Estimates for ideal, clean interfaces

Q: What does ML-estimated r²SCAN+rVV10 give for an YPt2(111)/Ni3C(10-14) junction?
A: The work of separation is 3.81 J/m².

Q: What does ML-estimated r²SCAN+rVV10 give for P63/mmc Hf(10-10) on P-31m SrSb2O6(10-11) (remark: this method failed a lab check: work of separation)?
A: The work of separation is 4.22 J/m².

Q: What does ML-estimated r²SCAN+rVV10 give for a WC(10-10)/Pd3Sn(111) junction?
A: The work of separation is 3.05 J/m².

Q: What does ML-estimated r²SCAN+rVV10 give for a triclinic HfZrO4(001) [baddeleyite (001)]/SiO2(001) [P4_12_12] junction?
A: The work of separation is 3.11 J/m².

Task: estimate the ML-estimated r²SCAN+rVV10 result for Im-3m Mo(110) on I-42d ZnSiAs2(101) (remark: this method failed a lab check: work of separation).
Answer: work of separation 2.31 J/m²

Q: What does ML-estimated r²SCAN+rVV10 give for a CoPt(101)/Mo5Ge3(110) junction?
A: The work of separation is 3.75 J/m².

Q: What does ML-estimated r²SCAN+rVV10 give for Pm-3m HoRh(111) on Pm-3m YbPd(111)?
A: The work of separation is 3.36 J/m².

Task: estimate the ML-estimated r²SCAN+rVV10 result for a Zr2Ni(110)/Au(111) junction.
Answer: work of separation 3.79 J/m²

Task: estimate the ML-estimated r²SCAN+rVV10 result for a SiO2(001) [I-42d]/LiCl(100) junction.
Answer: work of separation 1.04 J/m²

Task: estimate the ML-estimated r²SCAN+rVV10 result for a Ti6O(0001)/CuGaSe2(101) junction (remark: this method failed a lab check: work of separation).
Answer: work of separation 2.69 J/m²

Q: What does ML-estimated r²SCAN+rVV10 give for a Ta2N(11-2-1)/YGe(111) junction?
A: The work of separation is 2.83 J/m².

Q: What does ML-estimated r²SCAN+rVV10 give for an Ir(100)/Ag2O(110) junction (remark: this method failed a lab check: work of separation)?
A: The work of separation is 2.98 J/m².

Q: What does ML-estimated r²SCAN+rVV10 give for an AcH2(110)/Cu2O(111) junction (remark: this method failed a lab check: work of separation)?
A: The work of separation is 1.9 J/m².

Q: What does ML-estimated r²SCAN+rVV10 give for a β-Co(111)/La2BiO2(103) junction?
A: The work of separation is 1.74 J/m².

Task: estimate the ML-estimated r²SCAN+rVV10 result for a Nb2Se(100)/BaZnF4(010) junction (remark: this method failed a lab check: work of separation).
Answer: work of separation 0.51 J/m²

Q: What does ML-estimated r²SCAN+rVV10 give for a PrHg(100)/FeNi3(100) junction?
A: The work of separation is 3.65 J/m².

Q: What does ML-estimated r²SCAN+rVV10 give for a Ni2B(101)/Li(100) junction?
A: The work of separation is 2.72 J/m².

Q: What does ML-estimated r²SCAN+rVV10 give for a hexagonal YSi2(10-11)/Co2Si(100) junction?
A: The work of separation is 3.92 J/m².

Task: estimate the ML-estimated r²SCAN+rVV10 result for a GeF2(100)/NdOBr(001) junction.
Answer: work of separation 0.2 J/m²

Task: estimate the ML-estimated r²SCAN+rVV10 result for the interface between TiAl(101) and Mo-terminated SrMoO3(001) (remark: this method has passed no lab check, and failed one on pairs that react).
Answer: work of separation 3.07 J/m²

Task: estimate the ML-estimated r²SCAN+rVV10 result for P4/nmm ZrS(001) on Immm Rb2PtS2(001) (remark: this method failed a lab check: work of separation).
Answer: work of separation 0.3 J/m²

Task: estimate the ML-estimated r²SCAN+rVV10 result for a FePt(101)/InGaN2(100) [wurtzite (11-20)] junction (remark: this method failed a lab check: work of separation).
Answer: work of separation 1.85 J/m²

Q: What does ML-estimated r²SCAN+rVV10 give for Pnma GeSe(100) on P21 Te2O5(100)?
A: The work of separation is 1.28 J/m².

Task: estimate the ML-estimated r²SCAN+rVV10 result for a NiTiO3(0001)/ZrS2(0001) junction.
Answer: work of separation 0.76 J/m²

Task: estimate the ML-estimated r²SCAN+rVV10 result for an AlGaN2(010) [wurtzite (10-10)]/ScVO4(100) junction.
Answer: work of separation 0.75 J/m²

Q: What does ML-estimated r²SCAN+rVV10 give for a Ru(0001)/TmIn3(110) junction?
A: The work of separation is 3.01 J/m².

Task: estimate the ML-estimated r²SCAN+rVV10 result for a PtGe(001)/Ti8Se3(001) junction.
Answer: work of separation 2.73 J/m²

Task: estimate the ML-estimated r²SCAN+rVV10 result for a RuIn3(101)/cubic ZrO2(110) junction.
Answer: work of separation 0.93 J/m²

Q: What does ML-estimated r²SCAN+rVV10 give for Fm-3m TiN(100) on Fm-3m LaSe(100)?
A: The work of separation is 1.08 J/m².

Task: estimate the ML-estimated r²SCAN+rVV10 result for a RuAl(100)/PtSn(10-11) junction.
Answer: work of separation 4.49 J/m²

Q: What does ML-estimated r²SCAN+rVV10 give for a MgPdF6(01-12)/InBO3(10-11) junction?
A: The work of separation is 0.81 J/m².

Task: estimate the ML-estimated r²SCAN+rVV10 result for Im-3m Mo(111) on F-43m AlP(111)A (remark: this method failed a lab check: work of separation).
Answer: work of separation 3.59 J/m²